A fitted model's guesses for possibly hypothetical materials:

[ML-r2SCAN+rVV10] Rh(001)/B-terminated aluminium diboride-type VB2(0001) (remark: this method failed a lab check): W_sep = 5.20 J m⁻²
[ML-r2SCAN+rVV10] a-Na0.72Al0.23Zr0.05O0.49N0.21 (remark: a learned potential made the glass): Young's modulus (Y) = 58 GPa
[ML-HSE06] Zr3YF15 (space group C2/c): estimated VBM–CBM gap = 8.06 eV
[ML-r2SCAN+U+rVV10] AgMn4ScCaCl14 (space group P-31c): hole effective mass mh* = 6.8 m_0
[ML-r2SCAN] V3CSb (space group Cmcm): plasma frequency = 2.63 eV
[ML-r2SCAN] CsHf4O7N (space group P42/m): bulk modulus = 129 GPa
[ML-r2SCAN] NpCaNa2F8 (space group I-4m2), at T = 300 K: lattice thermal conductivity κ_pure of isotopically pure material = 2.02 W m⁻¹ K⁻¹
[ML-r2SCAN] BiInPd2 (space group P4/mmm) (remark: without LO-TO splitting): highest Γ-point phonon frequency = 152 cm^-1